All results below come from a machine-learned surrogate that estimates what the named method would give; none is a calculation or measurement. Some random noise has been added.

Going by estimated r2SCAN+rVV10, the relaxed separation energy per unit area for the RuAl(110)/NbB(111) interface with 8.1e14 Cr atoms per square centimetre (remark: this method has passed no lab check, and failed one on pairs that react) should be 4.4 J/m2.
For NiAl(110) in contact with WSi2(001) across an interface containing 3.6e14 F atoms per square centimetre (remark: not checked against measurements), we find the estimated r²SCAN relaxed interfacial work of separation to be about 1.1 J/m2.
In the estimated HSE description of a Ni_{Si}-Cuᵢ pair in Si, the pair binding energy (neutral defects, > 0 is attractive) is 1.6 eV.
With the estimated HSE functional, the interstitial binding energy (relative to the existing neutral cluster and a distant neutral interstitial, positive if bound) for an interstitial Pt atom trapped by the BV cluster in diamond-cubic Ge works out to 4.4 eV.
The estimated r²SCAN result for the work of separation after relaxation of a film of Pt(001) on Hf-ended SrHfO3(010) with H at 0.78 monolayer coverage at the interface (remark: not checked against measurements) is 0.5 J/m2.
The estimated HSE prediction for the binding energy of the complex (positive if bound) for neutral pair from neutral constituents of the Na_Ge-Na_Si complex in zinc-blende Si0.5Ge0.5 (an ordered alloy) is 2.5 eV.
